Estimates for ideal, clean interfaces

With ML-estimated r²SCAN+rVV10, we obtain for BaO(100) covered by Li₂Te(111) a work of separation of 0.7 J m⁻².
With ML-estimated r²SCAN+rVV10, we obtain for Pnma ThSe2(100) on Pa-3 RuTe2(100) a work of separation of 0.6 J m⁻².